# Surrogate-model predictions for known or invented materials (not calculations)

ML-r²SCAN run on orthorhombic Ca2NiO4 (calcium nickel oxide) (Pbam) finished: ΔHf = -2.22 eV/atom